# Output of a DFT surrogate (not first-principles results)

[ML-r2SCAN with HSE06 band edges] HfRu on SiGe(001) (remark: this method failed a lab check): electron barrier = 0.55 eV
[ML-r2SCAN with HSE06 band edges] ZrNi3/Ge(111) contact (remark: this method failed a lab check): electron barrier = 0.49 eV
[ML-r2SCAN with HSE06 band edges] Y5Si3/diamond(001) contact (remark: this method failed a lab check): electron barrier = 4.24 eV
[ML-r2SCAN with HSE06 band edges] ScGa2/SiGe(110) contact (remark: this method failed a lab check): electron barrier = 0.53 eV
[ML-r2SCAN with HSE06 band edges] Be5Au on c-BN(001) (remark: this method failed a lab check): electron barrier = 2.73 eV
[ML-r2SCAN with HSE06 band edges] NbRh/ZnO(0001) contact (remark: this method failed a lab check): electron barrier = -0.55 eV
[ML-r2SCAN with HSE06 band edges] TiS/SiGe(001) contact (remark: this method failed a lab check): electron barrier = 0.68 eV
[ML-r2SCAN with HSE06 band edges] Er5Ga3 on Ge(111) (remark: this method failed a lab check; 4f levels left out): electron barrier = 0.37 eV
[ML-r2SCAN with HSE06 band edges] ScIr/AlGaN2(0001) contact (remark: this method failed a lab check): electron barrier = 1.30 eV
[ML-r2SCAN with HSE06 band edges] HfIr3/ZnO(0001) contact (remark: this method failed a lab check): electron barrier = -0.71 eV
[ML-r2SCAN with HSE06 band edges] Zr2Cu/InP(110) contact (remark: this method failed a lab check): electron barrier = 0.29 eV
[ML-r2SCAN with HSE06 band edges] ZrRu2/AlP(001) contact (remark: this method failed a lab check): electron barrier = 0.52 eV
[ML-r2SCAN with HSE06 band edges] FeGe/GaN(0001) contact (remark: this method failed a lab check): electron barrier = 1.00 eV
[ML-r2SCAN with HSE06 band edges] HfMo2 on N-terminated diamond(001) (remark: this method failed a lab check): electron barrier = 3.47 eV
[ML-r2SCAN with HSE06 band edges] Er3Si5/β-Ga2O3(-201) contact (remark: this method failed a lab check; 4f levels left out): electron barrier = -0.34 eV
[ML-r2SCAN with HSE06 band edges] TaSi2/α-Ga2O3(0001) contact (remark: this method failed a lab check): electron barrier = 0.58 eV